# Estimates from a network trained on simulations for real and hypothetical materials (not simulated directly)

[ML-r2SCAN meta-GGA] La2Rh2Sn intermetallic (C2/c): highest plasma frequency ωp in any direction = 2.81 eV
[ML-r2SCAN meta-GGA] Mg2Ru2As (P4/mbm): highest plasma frequency ωp in any direction = 4.82 eV
[ML-r2SCAN meta-GGA] Nb2Sr3Ga2 intermetallic (R-3m): highest plasma frequency ωp in any direction = 2.47 eV
[ML-r2SCAN meta-GGA] magnesium nickel germanide (Mg5Ni6Ge) (Immm): highest plasma frequency ωp in any direction = 5.45 eV
[ML-r2SCAN meta-GGA] Nb6Ga6IrRu3 intermetallic (R3m): highest plasma frequency ωp in any direction = 2.63 eV
[ML-r2SCAN meta-GGA] Ni3IrCu2 intermetallic (Fddd): highest plasma frequency ωp in any direction = 3.99 eV
[ML-r2SCAN meta-GGA] iridium germanide (Ir5Ge) (C2): highest plasma frequency ωp in any direction = 4.05 eV
[ML-r2SCAN meta-GGA] RhPd2Ni2Ca4Ba3 (I4/mmm): highest plasma frequency ωp in any direction = 2.52 eV